Surrogate-model predictions for real and hypothetical materials (not first-principles results):

La4Ga9Ge2Rh4 (Pmma, No. 51) / ML-DFT-r2SCAN / E 127 GPa